{"formula": "Tl3YSb2S6", "sg": "C2/m, monoclinic", "xc": "ML-r2SCAN+rVV10", "formation energy [eV/atom]": -0.8}
{"formula": "Cs2K3Rb3Au8", "sg": "Pnma, orthorhombic", "xc": "ML-r2SCANh", "formation energy [eV/atom]": -0.3}